Machine-learning estimates (not first-principles results)

We ran ML-r²SCAN with HSE06 band edges on Pt3Te4 on Si(110) (remark: this method failed a lab check) and found that its electron barrier is 0.68 eV.

We ran ML-r²SCAN with HSE06 band edges on a NbSn₂/ZnO(0001) stack (remark: this method failed a lab check) and found that its electron barrier is -0.66 eV.

When an Au₃Cu/Si(110) stack is calculated with ML-r²SCAN with HSE06 band edges (remark: this method failed a lab check), the electron barrier is 0.69 eV.

We ran ML-r²SCAN with HSE06 band edges on a La₃Se₄/Ge(110) stack (remark: this method failed a lab check) and found that its electron barrier is 0.47 eV.